## Al$_3$Sc (111)/NiGe (210) (MnP type)
ML-r²SCAN+rVV10 results
remark: this method failed a lab check
ideal work of separation: 2.33 J/m2

## Na$_2$BeGeAs$_2$ (space group P3m1, No. 156), substitutional magnesium on the sodium site (MgNa)
ML-r²SCAN+rVV10 with HSE06 band edges results
remark: further charges may be stable
acceptor ionization energy (−1/0): 0.99 eV

## Ag$_3$Sn/InP (001)
ML-r²SCAN results
interfacial energy σ: 0.62 J/m2

## CaGaO(FeO$_3$) (space group Ccc2, No. 37), substitutional silicon on the iron site (SiFe)
ML-HSE results
remark: further charges may be stable
ε(0/+1) − E$_v$: 3.50 eV

## Na2RhTeO6 (space group R3), (3-1-21) surface, from the bulk band edges
ML-HSE results
ionization potential: 6.35 eV

## Ge$_6$As$_2$O (space group C2/m, No. 12)
ML-r²SCAN results
bulk modulus B: 47.5 GPa

## alpha-Cr, Zn in dilute solid solution
ML-r²SCAN results
solution energy relative to the elemental solute: 0.48 eV

## Sn$_{0.51}$In$_{0.18}$Al$_{0.19}$W$_{0.12}$O$_x$ glass
ML-r²SCAN results
remark: a learned potential made the glass
static dielectric constant: 13.9

## crystalline MoVN2 on amorphous Al2O3 with 7 O/nm² between them
ML-r²SCAN results
remark: a learned potential made the glass; this method failed a lab check
EWF: 6.08 eV

## SnHfS3 (space group P21/c)
ML-r²SCAN and r²SCAN+rVV10 results
static dielectric constant ε$_0$: 27.3

## CaF$_2$ (110)/Sb$_2$S$_3$ (100) junction
ML-r²SCAN+rVV10 with HSE06 band edges results
ΔE$_v$ (CaF$_2$ relative to Sb$_2$S$_3$): -3.76 eV

## TiN(001) on YAlO3(100) (orthorhombic perovskite structure)
ML-r²SCAN+rVV10 with HSE06 band edges results
Schottky barrier Φ$_n$: 2.50 eV

## LiCdTaSe$_4$ (space group I$\bar{4}$, No. 82)
ML-r²SCAN+rVV10 results
effective mass (holes): 1.36 m_e

## HfS2 (space group Fd-3m), Fe on Hf's site
ML-HSE results
remark: further charges may be stable
acceptor ionization energy (−1/0): 0.22 eV

## Cu$_2$BeSnSe$_2$S$_2$ (space group Fmm2, No. 42)
ML-r²SCAN results
remark: without LO-TO splitting
highest optical phonon frequency at Γ: 500 cm^-1

## Ti2N on ZnS(110)
ML-r²SCAN results
interfacial energy σ: 0.56 J/m2

## Ta$_{0.7}$Zn$_{0.14}$Si$_{0.13}$Zr$_{0.03}$O$_x$ glass
ML-r²SCAN with HSE06's shift results
remark: a learned potential made the glass; this method failed a lab check
predicted Tauc optical gap: 4.79 eV

## amorphous Ga69Nb31 oxide
ML-r²SCAN+rVV10 results
remark: a learned potential made the glass
tensile modulus: 89 GPa

## NbVN(1 1 2) (space group P4$_2$/mmc, No. 131)
ML-r²SCAN results
work function Φ: 3.61 eV

## AgNb$_2$Se$_6$ (space group C2/m, No. 12)
ML-r²SCAN+rVV10 results
bulk modulus B: 42.2 GPa

## K$_2$NbVO$_6$(10$\bar{1}$0) (space group P3, No. 143)
ML-r²SCAN results
ionization potential: 5.48 eV

## BeCu/Ge (111)
ML-r²SCAN results
interfacial energy σ: 1.06 J/m2

## MgInSi$_2$Sb$_2$P (space group Pnnm, No. 58)
ML-r²SCAN+rVV10 results
bulk modulus B: 51.8 GPa

## K$_2$SiSe$_3$ (space group P3m1, No. 156)
ML-r²SCAN+rVV10 results
effective mass (holes): 1.44 m_e

## Al4Sb3P (space group I-42m), interstitial Ca
an ML model of the study of a defect (r²SCAN+rVV10, against HSE06's band edges) results
remark: further charges may be stable
defect formation energy for a midgap Fermi level, minimized over the allowed atomic chemical potentials: 2.20 eV

## Ba$_2$AlGeSi$_2$ (space group Fmmm, No. 69)
ML-r²SCAN results
heat of formation: -0.48 eV/atom

## SiIr$_3$(10$\bar{1}$0) (space group P6$_3$/mmc, No. 194)
ML-RPBE results
DFT-RPBE adsorption energy E$_{ads}$ of H: -0.44 eV

## amorphous Si56Ge29P15 oxide
ML-r²SCAN results
remark: a learned potential made the glass
static dielectric constant: 4.50

## Fr$_2$K$_6$InS$_7$ (space group P$\bar{4}$2$_1$m, No. 113)
ML-r²SCAN+rVV10 results
heat of formation: -1.17 eV/atom

## amorphous La90Ni10 oxynitride with 25% N
ML-r²SCAN with HSE06's shift results
remark: a learned potential made the glass; this method failed a lab check
predicted Tauc optical gap: 2.95 eV

## SrFe$_4$Tc(11$\bar{2}$2) (space group P6/mmm, No. 191)
an ML model of the study of adsorption in HSE06+D4 (starting from r²SCAN's structures) results
NH$_3$ adsorption energy (HSE06+D4): -1.03 eV

## joséite-A (Bi$_4$TeS$_2$)
ML-r²SCAN+D4 results
bulk modulus B: 34.9 GPa